Values estimated by a neural network for real and hypothetical materials.

We ran ML-r²SCAN+rVV10 with HSE06 band edges on the Ga(010)/corundum-structured Al₂O₃(01−12) interface and found that its electron barrier is 3.86 eV.

We ran ML-r²SCAN+rVV10 on the Be(0001)/Mo₂N(001) interface (remark: this method failed a lab check) and found that its work of separation is 3.22 J/m².

We ran ML-r²SCAN on V3RuB4 in Pm and found that its shear modulus is 203 GPa.

We ran ML-r²SCAN+rVV10 on amorphous Hf97Zr3 oxide (remark: a learned potential made the glass) and found that its Young's modulus is 152 GPa.